# Learned estimates of DFT results for materials that may not exist (not simulated directly)

With ML-r2SCAN, we obtain for KZnCl3 (R3c, rhombohedral) a Debye temperature from the mean lattice vibrational frequency of 270 K.
With ML-r2SCAN+rVV10, we obtain for N10H8BiO6 (C2/c, monoclinic) a mean atomic volume of 10.17 A^3/atom.
With ML-HSE06, we obtain for C4H16F2As8NiS4 (I4, tetragonal) an estimated direct band gap of 2.57 eV.
With ML-r2SCAN+U, we obtain for Ba2MnUO6 (P2_1/c, monoclinic) an E_ZPE of 47.0 meV atom⁻¹.